# Learned estimates of DFT results for possibly hypothetical materials (not first-principles results)

| Crystal | Space group | Case | Functional | Remark | Result |
|---|---|---|---|---|---|
| Hf$_{0.41}$Al$_{0.26}$In$_{0.18}$Sn$_{0.15}$O$_{1.78}$ glass | - | - | ML-r²SCAN+rVV10 | a learned potential made the glass | formation energy -2.95 eV atom⁻¹ |
| KTa0.75Nb0.25O3/LaAl0.75In0.25O3 on SrTiO3(001) | - | - | an ML model of a dielectric-dependent hybrid + SOC | this method failed a lab check | ΔE$_v$ (KTa$_{0.75}$Nb$_{0.25}$O$_3$ relative to LaAl$_{0.75}$In$_{0.25}$O$_3$) -0.07 eV |
| NbNi deposited on a-Al$_2$O$_3$, with 4.5 O/nm² at the interface | - | - | ML-DFT-r2SCAN | a learned potential made the glass; this method failed a lab check | eWF 4.42 eV |
| Sn | I41/amd | dilute Ir solute | ML-DFT-r2SCAN | - | impurity solution energy relative to its pure element 0.24 eV |
| R-3m Ba$_3$Nb$_2$O$_8$(01-15)/F-43m BP(110) interface | - | - | ML-r²SCAN+rVV10 with HSE06 band edges | - | ΔE$_v$ (Ba$_3$Nb$_2$O$_8$ relative to BP) -3.05 eV |
| Cu(001) on Zr-ended Zr$_2$SnC(0001) | - | - | ML-r²SCAN+rVV10 | this method failed a lab check | ideal work of separation (W$_{sep}$) 3.94 J/m2 |
| KGdSe$_2$ | #166 | - | ML-r²SCAN+rVV10 | - | formation enthalpy -2.04 eV atom⁻¹ |
| monolayer BiOBr on Rh(100) | - | - | ML-r²SCAN+rVV10 with HSE06 band edges | this method failed a lab check | n-type Schottky barrier height -0.38 eV |
| silicon aluminum oxynitride glass (Al/(Si+Al) = 0.35, N/(N+O) = 0.36) | - | - | ML-DFT-r2SCAN | a learned potential made the glass | predicted electronic band gap taking tail states into account 3.63 eV |
| TaSbS$_4$ | #10 | - | ML-r²SCAN+rVV10 | - | shear modulus 22.6 GPa |
| CsInHf7O16 | C2/c | - | ML-DFT-HSE06 | - | predicted bandgap 5.37 eV |
| Li$_6$Sb$_2$Te$_3$S$_3$ | #1 | - | ML-r²SCAN+rVV10 | without LO-TO splitting | top zone-centre optical mode 393 1/cm |
| Ba$_6$ZnRu$_2$O$_{12}$ | #12 | - | ML-DFT-r2SCAN | - | effective mass of electrons 9.4 m₀ |
| tantalum lanthanum oxynitride glass (La/(Ta+La) = 0.4, N/(N+O) = 0.19) | - | - | ML-r²SCAN with HSE06's shift | a learned potential made the glass; this method failed a lab check | predicted Tauc band gap 3.91 eV |
| AlCa₂SbS₅ | Pnma, no. 62 | - | ML-r²SCAN+rVV10 | - | incompressibility 42.1 GPa |
| KAlMo$_2$O$_8$ | #60 | point defect Al$_{\mathrm{Mo}}$ | ML-r²SCAN with HSE06 band edges | further charges may be stable | acceptor level (-1/0) above E$_v$ 3.17 eV |
| Ti3ReTc2 | P4/mmm | - | ML-DFT-r2SCAN | - | predicted bandgap 0.00 eV |
| LaZrAsO4F4 | C2/c | - | ML-DFT-r2SCAN | - | hole effective mass m$_h$* 7.8 m₀ |
| Hf3SiO8 | I-42m | (102) surface | ML-r²SCAN+rVV10 | - | surface energy 1.92 J/m2 |
| P4/nmm BaZrN$_2$(001)/C222$_1$ Y$_3$TaO$_7$(010) interface | - | - | ML-r²SCAN+rVV10 with HSE06 band edges | - | ΔE$_v$ (BaZrN$_2$ relative to Y$_3$TaO$_7$) 2.88 eV |
| R-3m YOF(0001) covered by I-4 Ti$_3$Ge(110) | - | - | ML-r²SCAN+rVV10 | this method failed a lab check | separation work 0.83 J/m2 |
| Na$_2$PaS$_3$ | #12 | - | ML-r²SCAN+rVV10 | - | effective mass of electrons 7.8 m₀ |
| amorphous Ni87Si13 oxynitride with 15% N | - | - | ML-DFT-r2SCAN | a learned potential made the glass | ε$_s$ 11.6 |
| YAu$_4$Ga | #10 | - | ML-DFT-r2SCAN | - | formation enthalpy -0.50 eV atom⁻¹ |
| HfSc$_2$Fe$_4$Sn$_2$Rh$_5$ | #225 | (100) face | ML-DFT-r2SCAN | - | E$_{vac}$ − E$_F$ 3.88 eV |
| P-43m Cu$_3$TaSe$_4$(100) covered by Fm-3m Cu(100) | - | - | ML-r²SCAN+rVV10 | this method failed a lab check | separation work 1.16 J/m2 |
| P-3m1 SrMg$_2$Sb$_2$(0001)/C2/m MgMoO$_4$(110) interface | - | - | ML-r²SCAN+rVV10 with HSE06 band edges | - | ΔE$_v$ (SrMg$_2$Sb$_2$ relative to MgMoO$_4$) 4.39 eV |
| P4$_2$/m PdS(110)/R-3m NaYS$_2$(10-14) interface | - | - | ML-r²SCAN+rVV10 with HSE06 band edges | - | ΔE$_v$ (PdS relative to NaYS$_2$) 0.24 eV |
| Ga4SiS4 | I-4 | - | ML-HSEsol | without LO-TO splitting | top zone-centre optical mode 453 1/cm |
| TmMoO$_4$F | #12 | point defect H$_{\mathrm{i}}$ | ML-r²SCAN with HSE06 band edges | further charges may be stable; 4f levels left out | acceptor level (-1/0) above E$_v$ 4.97 eV |
| H$_3$SbO$_4$ | #13 | point defect O$_{\mathrm{i}}$ | ML-DFT-HSE06 | further charges may be stable | donor level (0/+1) above E$_v$ 1.90 eV |
| Ag$_2$MgGeSe$_4$ | #121 | point defect Va$_{\mathrm{Se}}^{0}$, Se-rich | ML-DFT-r2SCAN | - | formation enthalpy 1.96 eV |